Learned estimates of DFT results for materials that may not exist (not calculations)

Compound & Symmetry & System & Theory & Remark & Result \\
\hline
TiW$_7$ & R-3m & (10-17)-oriented surface & ML-r2SCAN+rVV10 & - & surface energy 3.75 J/m2 \\
La$_5$Co$_2$Mo$_2$Rh & Pmmm & - & ML-r2SCAN+rVV10 & - & formation energy -0.02 eV/atom \\
film of PtTe$_2$ (0001) on WO$_3$ (001) & - & - & ML-r2SCAN+rVV10 & this method failed a lab check & work of separation 0.35 J/m² \\
ZnHfTiO$_5$ & Pmma & (201)-oriented surface & ML-r2SCAN meta-GGA & - & surface energy 0.92 J/m2 \\
HfTiTaNiSi$_2$ & P31m & (21-30)-oriented surface & ML-r2SCAN+rVV10 & - & surface energy 2.74 J/m2 \\
NaRhS2 & P63/mmc & - & ML-r2SCAN+rVV10 & - & bulk modulus 74 GPa \\
Cmcm ZrSi2(010) on P63/mmc V2PdC(0001) & - & - & ML-r2SCAN+rVV10 & this method failed a lab check & work of separation 4.81 J/m² \\
LaTaMn$_{15}$SeO$_{22}$ & P422 & - & ML-r2SCAN+U & - & electron effective mass 1.33 m_e \\
TiCoAsPO$_8$ & P4/mmm & - & ML-r2SCAN+U and HSE06 & - & static dielectric constant 16.6 \\
Cs$_3$TaS$_4$ & Pnma & - & ML-r2SCAN+rVV10 & without LO-TO splitting & highest zone-center phonon 446 cm-1 \\
NaSc2 & P42/mnm & - & ML-r2SCAN meta-GGA & - & bulk modulus 28.3 GPa \\
GaAs$_{0.625}$Sb$_{0.375}$–AlP$_{0.875}$Sb$_{0.125}$ heterointerface, (001) orientation, at the in-plane lattice constant of InP & - & - & ML-HSE06+SOC & this method failed a lab check & electron barrier from the first layer into the second -0.10 eV \\
Sr7BeAl12O24Se2 & R3m & (0001) surface & ML-r2SCAN meta-GGA & - & surface energy 1.28 J/m2 \\
Ge–Ta–O glass (19.8 at.% Ge, 11.6 at.% Ta and 68.6 at.% O) & - & - & an ML model of a learned potential & - & density 4.61 g/cm³ \\
Be$_2$Co$_3$IrS$_8$ & R-3m & - & ML-HSE06 hybrid DFT & - & predicted band gap 1.70 eV \\
fcc metallic silver & - & neutral monovacancy (V$_{\mathrm{Ag}}$), Ag-rich regime & ML-r2SCAN meta-GGA & - & formation energy 0.82 eV \\
SrAg$_5$Y$_7$ & P4mm & - & ML-r2SCAN meta-GGA & - & plasma frequency 2.78 eV \\
CoSbSe & P2$_1$3 & (302)-oriented surface & ML-r2SCAN meta-GGA & - & surface energy 1.01 J/m2 \\
Cs$_3$TaSe$_4$ & P2$_1$/c & (100)-oriented surface & ML-r2SCAN+rVV10 & - & surface energy 0.22 J/m2 \\
PbZrO$_3$–KNb$_{0.5}$Sb$_{0.5}$O$_3$ heterointerface, (001) orientation, at the in-plane lattice constant of BaSnO$_3$ & - & - & an ML model of a dielectric-dependent hybrid+SOC & this method failed a lab check & electron barrier from the first layer into the second -0.53 eV \\
LaNb$_2$As(PO$_4$)$_4$(SO$_4$)$_2$ & P1 & - & ML-HSE06 hybrid DFT & - & predicted band gap 3.89 eV \\
VAu$_5$BeSb$_3$ & C2/m & - & ML-r2SCAN, from the Fermi surface & - & mean plasma frequency 3.40 eV \\
PtPmTaO$_6$ & P4$_2$nm & - & ML-r2SCAN meta-GGA & - & electron effective mass 0.71 m_e \\
HSi2O3F3 & P3 & (01-12) surface & ML-r2SCAN meta-GGA & - & ionization potential 8.78 eV \\
BaNiGe & Pnma & - & ML-r2SCAN meta-GGA & - & resistivity at 300 K 128 μΩ cm \\
Ni$_6$Au$_3$In & R-3m & (0001)-oriented surface & ML-BEEF-vdW, on RPBE's structures & - & adsorption energy of O by BEEF-vdW 2.52 eV \\
film of TeO$_2$ (100) on trigonal Pr$_2$O$_3$ (0001) & - & - & ML-r2SCAN+rVV10 & this method failed a lab check & work of separation 0.71 J/m² \\
LaSc$_{0.5}$In$_{0.5}$O$_3$–Sr$_{0.5}$Pb$_{0.5}$HfO$_3$ heterointerface, (001) orientation, at the in-plane lattice constant of AgTa$_{0.25}$Nb$_{0.75}$O$_3$ & - & - & an ML model of a dielectric-dependent hybrid+SOC & this method failed a lab check & electron barrier from the first layer into the second -1.80 eV \\
RbKCdBr4 & P21/m & Sr on Rb's site & ML-r2SCAN+rVV10 with HSE06 band edges & further charges may be stable & transition level above valence band (0/-1) 3.78 eV \\
Sn$_2$MgO$_5$ & Cmcm & (110)-oriented surface & ML-r2SCAN meta-GGA & - & ionization potential 6.90 eV \\
Ca$_4$Ag$_4$BAs$_3$S$_{12}$ & R3 & - & ML-r2SCAN meta-GGA & - & formation energy -0.92 eV/atom \\
In$_2$Se$_5$ & I4/m & N-for-Se substitution (N$_{\mathrm{Se}}$) & an ML model of the study of a defect (r2SCAN+rVV10, against HSE06's band edges) & further charges may be stable & defect's formation energy in mid-gap, under the growth that favours it 3.23 eV \\